* Pbcm PbO(100) on P2/c InNbO4(010): ML-r2SCAN+rVV10 with HSE06 band edges valence offset (film less substrate) 1.60 eV
* orthorhombic P$_2$O$_5$(100)/SiC(110) (F$\bar{4}$3m) heterojunction: ML-r2SCAN+rVV10 with HSE06 band edges valence offset (film less substrate) -5.20 eV